ditungsten boride in contact with SiGe(001) | ML-r2SCAN | interface energy: 1.77 J/m²
NaPb2B5O10 in P2_1/m, No. 11 | ML-r2SCAN | static dielectric constant: 11.6